Calculated results with some random noise added

1. La2O3 (P-3m1), Hf migration by the vacancy mechanism, hexagonal, on La's site, paired with a vacancy of La, charge -2: approximate r2SCAN long-range migration barrier (within the (0 0 1) plane) 1.47 eV
2. rutile GeO2 (P42/mnm), Ge vacancy beside a Si_Ge substitution: approximate HSE06 (remark: Si_Ge–v_Ge(-4) may not be converged; Si_Ge–v_Ge can rearrange into a lower defect) position of the -3/-4 level above the VBM 2.08 eV
3. rock-salt MgO, B on the Mg site beside Al substituting for Mg: approximate HSE06 (remark: Al_Mg–B_Mg can rearrange into a lower defect) distance of the +2/+1 level below the conduction band 0.96 eV
4. wurtzite AlN, Al monovacancy with Si occupying one Al site as its nearest neighbour: approximate HSE06 +2/+1 charge-state transition energy above the VBM 0.75 eV
5. BeO, S atom at an interstitial site [-2], wurtzite: approximate HSE06 diffusion barrier (in all three dimensions) 3.58 eV
6. SiGe, ordered as zinc blende (the real alloy is random), B on the Ge site next to interstitial H: approximate HSE06 ε(0/-2) measured down from the conduction band edge 0.16 eV
7. Hf0.5Zr0.5O2 in hafnia's polar orthorhombic form, with Hf and Zr in alternate (001) planes, C on O's site next to F on O's site: approximate HSE06 thermodynamic charge transition level (+3/+1) from the valence band 2.79 eV
8. zircon, ZrSiO4, Sb interstitial carrying total charge +3: approximate r2SCAN kinetic barrier to long-range diffusion (along [0 0 1]) 1.79 eV